ML estimates for materials that may not exist (not calculations)

Calculations on LaPd$_4$P$_{12}$ in Cm with ML-DFT (r2SCAN) yield a rigidity modulus of 57 GPa.
With ML-DFT (r2SCAN), we obtain for ScPt$_2$Ag$_7$ in I4/mmm a rigidity modulus of 38.1 GPa.
With ML-DFT (r2SCAN), we obtain for Y$_3$AgSiSe$_7$ in P6$_3$ a rigidity modulus of 27.2 GPa.
Calculations on Y$_4$Nb$_{11}$Br$_4$N$_{16}$ in P6$_3$mc with ML-DFT (r2SCAN) yield a rigidity modulus of 59 GPa.
Calculations on Pt$_3$Fe$_2$Si$_3$ in Cmcm with ML-DFT (PBEsol) yield a rigidity modulus of 68 GPa.
Calculations on K$_3$MnBr$_5$ in I4/mcm with ML-r2SCAN+U+rVV10 yield a rigidity modulus of 8.9 GPa.
With ML-DFT (PBEsol), we obtain for Hf$_4$Co$_4$Si$_8$Ir$_3$ in P6$_3$/mmc a rigidity modulus of 105 GPa.
With ML-DFT (r2SCAN), we obtain for CaSi$_6$N$_8$ in Imm2 a rigidity modulus of 103 GPa.